Formula & Symmetry & Functional & Heat of formation [eV atom⁻¹] \\
\hline
Ni2HfTe3 & P21/m & ML-r2SCAN+rVV10 & -0.54 \\
Zr7Pb2C6 & P-3m1 & ML-DFT-r2SCAN & -0.85 \\
Zr$_3$V$_4$Mo$_3$As$_6$N$_6$ & P4/n & ML-DFT-r2SCAN & -1.00 \\
MnSc2O4 & Imma & ML-DFT-r2SCAN & -3.25 \\
Co3Sn2Se2 & R-3m & ML-DFT-r2SCAN & -0.13 \\
Hf$_3$TeWSeO$_6$ & P2$_1$/c & ML-DFT-r2SCAN & -2.80 \\
CaSrMg$_2$Sn$_2$Bi$_2$ & P4mm & ML-DFT-r2SCAN & -0.60 \\
Al$_3$Ge$_3$Bi$_{29}$Sb$_4$ & Pmm2 & ML-r2SCAN+rVV10 & 0.04 \\
SrCa$_6$Ga$_{12}$Rh$_2$ intermetallic & P4/mmm & ML-DFT-r2SCAN & -0.57 \\
Zn4CuS5 & I-4 & ML-DFT-HSE06 & -0.76 \\
C$_7$H$_5$ONS & P2$_1$ & ML-r2SCAN+rVV10 & -0.06 \\
Li$_6$Nb$_5$WOF$_{35}$ & P1 & ML-r2SCAN+rVV10 & -3.31 \\